Surrogate-model predictions

crystalline InGaZnO4, with Ga and Zn ordered in rows, Ge_Ga-V_Ga complex by estimated HSE06 → charge-neutral pair binding energy 1.78 eV
silicon, Si_i interstitial beside C on the Si site by estimated HSE06 → binding energy (positive if they attract) (between neutral defects) 1.39 eV